Estimates for ideal, clean interfaces

crystal & theory & remark & W$_{sep}$ [J/m²] \\
\hline
I4/mcm Ni$_2$B (101) deposited on Fm$\bar{3}$m Fe$_3$Al (100) & ML-estimated r2SCAN+rVV10 & - & 4.4 \\
P6$_3$/mmc Cd (10$\bar{1}$1) deposited on Fm$\bar{3}$m Ca (100) & ML-estimated r2SCAN+rVV10 & - & 1.6 \\
Pm$\bar{3}$m YB$_6$ (110) deposited on Fm$\bar{3}$m Rb$_2$Te (110) & ML-estimated r2SCAN+rVV10 & this method failed a lab check: work of separation & 1.1 \\
R-3m Y2C(0001) on C2/m CoGe(001) & ML-estimated r2SCAN+rVV10 & - & 3.1 \\
Pmmn Cu3Al(100) on R-3m LiCoO2(0001) & ML-estimated r2SCAN+rVV10 & this method failed a lab check: work of separation & 0.9 \\
Cu3Au(111) on Ta2C(0001) (anti-CdI2 structure) & ML-estimated r2SCAN+rVV10 & this method has passed no lab check, and failed one on pairs that react & 4.3 \\
Pnma Cr$_3$C$_2$ (001) deposited on P$\bar{6}$m2 TaN (10$\bar{1}$1) & ML-estimated r2SCAN+rVV10 & - & 4.9 \\
Pm$\bar{3}$m NbO (100) deposited on Fd$\bar{3}$m ScNi$_2$ (111) & ML-estimated r2SCAN+rVV10 & - & 3.9 \\